SiO$_2$/HfO$_2$ (amorphous, oxide dipole layer with Ti/Li = 75/25) | ML-r²SCAN (remark: a learned potential made the glass; this method failed a lab check; the HfO2 is largely crystalline) | gate threshold voltage shift -0.415 V
amorphous SiO2/HfO2 with an oxide layer of Te | ML-r²SCAN (remark: a learned potential made the glass; this method failed a lab check; the HfO2 is largely crystalline) | gate threshold voltage shift -0.913 V